{"compound": "TiSe on Si(001), with segregated B", "method": "ML-r2SCAN meta-GGA", "interfacial energy γ [J m-2]": 1.18}
{"compound": "La0.5Bi0.5ScO3/BaSn0.5Ge0.5O3 interface, (001) orientation, at the in-plane lattice constant of SrZrO3", "method": "an ML model of a dielectric-dependent hybrid + SOC", "remark": "this method failed a lab check", "valence band offset Ev(La0.5Bi0.5ScO3) − Ev(BaSn0.5Ge0.5O3) [eV]": 0.88}